V4Si6CO20 (P1) was studied in ML-r2SCAN+rVV10, where its Debye temperature θ_D from the average phonon frequency equals 988 K.
Within ML-r2SCAN+rVV10, SrZnS2 (Pnma) is found to have a Debye temperature θ_D from the average phonon frequency of 338 K.
Sr3Pr2O6 (I4/mmm) was studied in ML-r2SCAN+U, where its Debye temperature θ_D from the average phonon frequency equals 452 K.
Within ML-DFT-r2SCAN, Rh3Mg2VSe8 (R-3m) is found to have a Debye temperature θ_D from the average phonon frequency of 349 K.
Hf3O5 (P-1) was studied in ML-r2SCAN+U, where its Debye temperature θ_D from the average phonon frequency equals 646 K.
Within ML-DFT-r2SCAN, Pt2Ga2O7 (C2/m) is found to have a Debye temperature θ_D from the average phonon frequency of 768 K.
Within ML-r2SCAN+rVV10, Ba2MgSbAs (Cmc21) is found to have a Debye temperature θ_D from the average phonon frequency of 227 K.
Within ML-r2SCAN+rVV10, Zn5Te4S (R3m) is found to have a Debye temperature θ_D from the average phonon frequency of 271 K.
Within ML-r2SCAN+U, germanium(IV) fluoride (I41/a) is found to have a Debye temperature θ_D from the average phonon frequency of 642 K.
Within ML-DFT-r2SCAN, Pd5ZnFe (P4/mmm) is found to have a Debye temperature θ_D from the average phonon frequency of 270 K.
Within ML-DFT-r2SCAN, copper gallium oxide (Pna21) is found to have a Debye temperature θ_D from the average phonon frequency of 587 K.
Within ML-DFT-r2SCAN, CaSi2Sb (C2/m) is found to have a Debye temperature θ_D from the average phonon frequency of 393 K.
Within ML-DFT-r2SCAN, Ba2Sr2TiN4 (P-3m1) is found to have a Debye temperature θ_D from the average phonon frequency of 477 K.
Ba7Sn(BO3)6 (R-3) was studied in ML-DFT-r2SCAN, where its Debye temperature θ_D from the average phonon frequency equals 857 K.
La7YPoSe7F8 (R3m) was studied in ML-DFT-r2SCAN, where its Debye temperature θ_D from the average phonon frequency equals 311 K.
Within ML-r2SCAN+U, Ca8Al3GaMo3NO24 (P21/c) is found to have a Debye temperature θ_D from the average phonon frequency of 726 K.
Within ML-DFT-r2SCAN, Sr4Nb2WO12 (R3m) is found to have a Debye temperature θ_D from the average phonon frequency of 619 K.
Li4Pr4TeSO14 (C2/c) was studied in ML-DFT-r2SCAN, where its Debye temperature θ_D from the average phonon frequency equals 736 K.
Within ML-DFT-r2SCAN, ZrFe2Co2Sn4Sb (P4/mmm) is found to have a Debye temperature θ_D from the average phonon frequency of 280 K.
Ca2LaNi7PRu (P3m1) was studied in ML-DFT-r2SCAN, where its Debye temperature θ_D from the average phonon frequency equals 342 K.
Within ML-DFT-r2SCAN, Ca6Si3Rh6F (R-3m) is found to have a Debye temperature θ_D from the average phonon frequency of 355 K.
Within ML-DFT-r2SCAN, AgHg3Ti3NbO12 (R3) is found to have a Debye temperature θ_D from the average phonon frequency of 588 K.
Within ML-r2SCAN+U, Ni3TiO5 (P1) is found to have a Debye temperature θ_D from the average phonon frequency of 684 K.
Within ML-DFT-r2SCAN, Y3BeCrS7 (P63) is found to have a Debye temperature θ_D from the average phonon frequency of 453 K.